Predictions of a model fitted to DFT for known or invented materials.

ML-r2SCAN+U predicts that ZrPO4 in Cmcm has a conduction-band effective mass of 2.08 mₑ.
ML-r2SCAN+rVV10 predicts that the (10-10) surface of Rb3Nb2Cl9 in P63/mmc (from the bulk band edges) has an ionization energy of 4.25 eV.
ML-r2SCAN+rVV10 predicts that IrNSn2 in P-3m1 has a bulk modulus B0 of 135 GPa.
ML-r²SCAN gives Er3AlC3 in Pmma a Drude plasma frequency of 3.32 eV.
ML-r2SCAN+U gives CuCoO(AsO4) in P-1 a predicted band-gap energy of 1.56 eV.
ML-r2SCAN+rVV10 with HSE06 band edges gives the neodymium oxytelluride (103)/ferric oxide (0001) interface (remark: 4f levels left out) a ΔEv (film relative to the substrate) of 2.09 eV.
ML-r2SCAN+rVV10 predicts that Cs2Np2TeS3 in P-1 has a conduction-band effective mass of 0.51 mₑ.
ML-r2SCAN+rVV10 predicts that an AlGaN2 (100) [wurtzite (11-20)]/silicon (111) junction, lattice match 2 (remark: this method failed a lab check) has a work per unit area to separate the interface into two free surfaces of 2.56 J m⁻².